Ag9Mg2Pd24Te4 (space group No. 194)
functional: ML-r2SCAN
E_coh: 3.7 eV per atom

ordered ZnTe0.5S0.5 (space group No. 8), substitutional Al on the Zn site, defect formation energy minimized over growth conditions
functional: ML-r2SCAN with HSE06 band edges
remark: further charges may be stable
charge-state 0 formation energy (EF at the VB maximum): 1.3 eV